ML estimates (not calculations).

(211) Ca2IrO4 surface (Pbam), from the bulk band edges
functional: ML-r2SCAN
ionization potential: 3.85 eV

(01-12) LiTlF6 surface (R-3), from the bulk band edges
functional: ML-HSE06
ionization potential: 11.51 eV

(001) GeN4H10F6 surface (P2_1/c), from the bulk band edges
functional: ML-HSE06
ionization potential: 8.49 eV

(210) TlCuHfSe3 surface (Pnma), from the bulk band edges
functional: ML-HSE06
ionization potential: 5.19 eV

K2ZnSi (Cmcm), (131) surface, from the bulk band edges
functional: ML-r2SCAN
ionization potential: 2.50 eV

Lu2O2(CN2) (P-3m1), (01-13) surface, from the bulk band edges
functional: ML-HSE06
ionization potential: 6.55 eV

(110) LaBSe3 surface (Pna2_1), from the bulk band edges
functional: ML-r2SCAN
ionization potential: 5.85 eV

(100) In(SeH)Se surface (Pna2_1), from the bulk band edges
functional: ML-HSE06
ionization potential: 6.31 eV

(001) BaCd2Si2O7 surface (C2/c), from the bulk band edges
functional: ML-r2SCAN+U
ionization potential: 6.29 eV

(001) nickel orthoarsenate surface (P2_1/c), from the bulk band edges
functional: ML-HSE06
ionization potential: 7.36 eV

CuIn2BiTe2 (I-4m2), (001) surface, from the bulk band edges
functional: ML-r2SCAN+rVV10
ionization potential: 4.68 eV

Pb4TiO7 (C2/m), (010) surface, from the bulk band edges
functional: ML-HSE06
ionization potential: 5.20 eV

(10-1) Gd2TiO5 surface (P2_1/c), from the bulk band edges
functional: ML-r2SCAN
ionization potential: 6.55 eV

(403) Zn4SnO5 surface (Pca2_1), from the bulk band edges
functional: ML-HSE06
ionization potential: 6.02 eV

Ba2AgCrO3S (P4/nmm), (100) surface, from the bulk band edges
functional: ML-HSE06
ionization potential: 3.92 eV

(011) Mg2Ba(AsO4)2 surface (P2_1/c), from the bulk band edges
functional: ML-HSE06
ionization potential: 8.05 eV